* MnZnMo2S2O12 in P21212: ML-HSE06, on the structure from r²SCAN+U+rVV10 clamped-ion dielectric permittivity ε(∞) 3.4
* C2/m As2Te3(201) on Pmn21 Cu2ZnSiS4(010): ML-r²SCAN+rVV10 with HSE06 band edges valence band offset (As2Te3 relative to Cu2ZnSiS4) 0.5 eV
* half-Heusler ZrCoBi, Sn-for-Bi substitution (Sn(Bi)): ML-HSE (remark: further charges may be stable) transition level ε(0/-) measured from the VBM 0.1 eV
* ZrTaW4 in No. 216: ML-r²SCAN shear elastic modulus 104 GPa
* Ra2Sc2Se5 in No. 61: ML-r²SCAN+rVV10 bulk modulus B0 46 GPa
* Ce2V3NO14 in No. 23: ML-r²SCAN+U ΔEf -2.3 eV/atom
* Ge2(TaO4)F in No. 15, neutral F vacancy (V(F)), F-rich conditions: ML-r²SCAN defect formation energy 5.4 eV
* Sr2Y2O5 in No. 55: ML-r²SCAN shear elastic modulus 50 GPa